## AgCdBeBS4 in No. 82, Sr-for-Ag substitution
an ML model of the study of a defect (r²SCAN+rVV10, against HSE06's band edges) results
remark: further charges may be stable
formation energy of the defect with the Fermi level at mid-gap, under growth conditions that favour it: 2.45 eV

## SrMgPF in No. 129, Li-for-Sr substitution, defect formation energy minimized over growth conditions
ML-r²SCAN with HSE06 band edges results
remark: further charges may be stable
E_form (EF at midgap): 1.18 eV

## strontium aluminum oxide (SrAl2O4) in No. 12, interstitial O, defect formation energy minimized over growth conditions
ML-r²SCAN with HSE06 band edges results
remark: further charges may be stable
E_form (EF at midgap): 1.83 eV

## Zn2Ga3SiAs9 in C222, interstitial H
an ML model of the study of a defect (r²SCAN+rVV10, against HSE06's band edges) results
remark: further charges may be stable
formation energy of the defect with the Fermi level at mid-gap, under growth conditions that favour it: 1.67 eV

## indium gallium arsenide (InGa7As8) in No. 216, Ni interstitial
an ML model of the study of a defect (r²SCAN, against HSE06's band edges) results
remark: further charges may be stable
formation energy of the defect with the Fermi level at mid-gap, under growth conditions that favour it: 1.76 eV

## lanthanum arsenide (LaAs2) in No. 9, Pt-for-As substitution, defect formation energy minimized over growth conditions
ML-r²SCAN with HSE06 band edges results
remark: further charges may be stable
E_form (EF at midgap): 1.55 eV

## cesium bismuth mercury telluride (CsBiHgTe3) in No. 63, Bi-site vacancy, defect formation energy minimized over growth conditions
ML-r²SCAN+rVV10 with HSE06 band edges results
remark: further charges may be stable
E_form (EF at midgap): 1.06 eV

## Ba2GeSiP4 in No. 82, Ge on the Ba site, defect formation energy minimized over growth conditions
ML-r²SCAN with HSE06 band edges results
remark: further charges may be stable
E_form (EF at midgap): 1.32 eV

## Ga4Sb3As in No. 121, Ce-for-Ga substitution, defect formation energy minimized over growth conditions
ML-r²SCAN+rVV10 with HSE06 band edges results
remark: further charges may be stable
E_form (EF at midgap): 2.70 eV

## Ba2ZnSi2O7 in No. 15, Al-for-Zn substitution, defect formation energy minimized over growth conditions
ML-r²SCAN with HSE06 band edges results
remark: further charges may be stable
E_form (EF at midgap): -0.73 eV

## barium tin fluoride (BaSnF6) in No. 148, H interstitial, defect formation energy minimized over growth conditions
ML-r²SCAN with HSE06 band edges results
remark: further charges may be stable
E_form (EF at midgap): 0.15 eV

## aluminum tantalum oxide (AlTaO4) in No. 109, B interstitial
an ML model of the study of a defect (r²SCAN, against HSE06's band edges) results
remark: further charges may be stable
formation energy of the defect with the Fermi level at mid-gap, under growth conditions that favour it: -0.96 eV

## magnesium phosphide (MgP2) in No. 14, Sb-for-P substitution
an ML model of the study of a defect (r²SCAN, against HSE06's band edges) results
remark: further charges may be stable
formation energy of the defect with the Fermi level at mid-gap, under growth conditions that favour it: 0.65 eV

## gallium vanadium oxide (GaVO4) in No. 63, O-site vacancy, defect formation energy minimized over growth conditions
ML-r²SCAN with HSE06 band edges results
remark: further charges may be stable
E_form (EF at midgap): 2.15 eV

## lanthanum yttrium aluminum oxide (La2YAlO6) in No. 148, interstitial Y, defect formation energy minimized over growth conditions
ML-r²SCAN with HSE06 band edges results
remark: further charges may be stable
E_form (EF at midgap): 3.51 eV

## indium vanadium oxide (In4V2O11) in No. 2, O-site vacancy, defect formation energy minimized over growth conditions
ML-r²SCAN with HSE06 band edges results
remark: further charges may be stable
E_form (EF at midgap): -0.76 eV

## Ac4Se3S3 in No. 26, Zr-for-Ac substitution, defect formation energy minimized over growth conditions
ML-r²SCAN+rVV10 with HSE06 band edges results
remark: further charges may be stable
E_form (EF at midgap): 0.44 eV

## Ge2Bi2Te5 in No. 164, Bi-site vacancy, defect formation energy minimized over growth conditions
ML-r²SCAN+rVV10 with HSE06 band edges results
remark: further charges may be stable
E_form (EF at midgap): -0.17 eV

## cesium aluminum telluride (CsAlTe2) in No. 122, Si-for-Al substitution
an ML model of the study of a defect (r²SCAN, against HSE06's band edges, with one trapped carrier's self-interaction removed) results
remark: further charges may be stable
formation energy of the defect with the Fermi level at mid-gap, under growth conditions that favour it: 0.76 eV

## scandium indium oxide (Sc3In5O12) in No. 53, interstitial O, defect formation energy minimized over growth conditions
ML-r²SCAN with HSE06 band edges results
remark: further charges may be stable
E_form (EF at midgap): 2.27 eV

## Cd5OSe4 in I-4m2, Cd on Se's site, in the growth that favours it most
ML-r²SCAN with HSE06 band edges results
remark: further charges may be stable
E_form (EF at midgap): -0.04 eV

## zinc cadmium oxide (Zn3CdO4) in No. 31, Cd on the Zn site, defect formation energy minimized over growth conditions
ML-r²SCAN with HSE06 band edges results
remark: further charges may be stable
E_form (EF at midgap): 0.42 eV

## lanthanum gallium oxide (La3Ga5O12) in No. 230, Ga on the La site, defect formation energy minimized over growth conditions
ML-r²SCAN with HSE06 band edges results
remark: further charges may be stable
E_form (EF at midgap): 2.16 eV

## HgP2 in P43212, As on P's site, in the growth that favours it most
ML-r²SCAN with HSE06 band edges results
remark: further charges may be stable
E_form (EF at midgap): 0.04 eV

## lanthanum yttrium scandium sulfide (La2YScS6) in No. 2, La-site vacancy, defect formation energy minimized over growth conditions
ML-r²SCAN+rVV10 with HSE06 band edges results
remark: further charges may be stable
E_form (EF at midgap): 1.71 eV

## aluminum phosphide (AlP) in No. 216, Ti-for-Al substitution, defect formation energy minimized over growth conditions
ML-r²SCAN with HSE06 band edges results
remark: further charges may be stable
E_form (EF at midgap): 1.81 eV

## Zn2SnSiAs4 in No. 82, Mn-for-Si substitution
an ML model of the study of a defect (r²SCAN+rVV10, against HSE06's band edges) results
remark: further charges may be stable
formation energy of the defect with the Fermi level at mid-gap, under growth conditions that favour it: 0.70 eV

## RbK2PtO4 in I-4m2, N on O's site, in the growth that favours it most
ML-r²SCAN with HSE06 band edges results
remark: further charges may be stable
E_form (EF at midgap): 3.16 eV

## Cu2AuPSe4 in No. 121, Zn-for-P substitution, defect formation energy minimized over growth conditions
ML-r²SCAN with HSE06 band edges results
remark: further charges may be stable
E_form (EF at midgap): 0.68 eV

## BaZnF4 in Cmc21, V on Zn's site, in the growth that favours it most
ML-r²SCAN with HSE06 band edges results
remark: further charges may be stable
E_form (EF at midgap): -0.46 eV

## lithium calcium aluminum nitride (LiCaAlN2) in No. 14, Er-for-Ca substitution, defect formation energy minimized over growth conditions
ML-r²SCAN with HSE06 band edges results
remark: further charges may be stable
E_form (EF at midgap): 0.38 eV

## Hf2Ta2Re10Te16S5 in No. 1, Ta-site vacancy, defect formation energy minimized over growth conditions
ML-r²SCAN+rVV10 with HSE06 band edges results
remark: further charges may be stable
E_form (EF at midgap): 2.41 eV